Machine-learning estimates, not calculations

Within estimated HSE06, the Al_{Cd}-W_{Cd} associate in zinc-blende CdTe (remark: shallow levels aren't counted) is found to have a charge-state transition level (+/2+) referenced to the VBM of 0.75 eV.
The W_{Zr}-K_{i} associate in monoclinic ZrO2 was studied in ML-HSE06 (remark: shallow levels aren't counted), where its charge-state transition level (0/+) referenced to the VBM equals 4.5 eV.